# ML estimates for materials that may not exist (not calculations)

We ran ML-r2SCAN+rVV10 with HSE06 band edges on R-3m KErS2(10-14) on P-3m1 ZrS2(0001) (remark: 4f levels left out) and found that its VBO (KErS2 relative to ZrS2) is 1.0 eV.